Estimated by a model fitted to DFT

formula, case, theory, binding energy associated with P_O(+5) + N_i(+3) → P_O–N_i(+8) [eV]
monoclinic HfO2, P on O's site next to interstitial N, surrogate HSE06, -1.08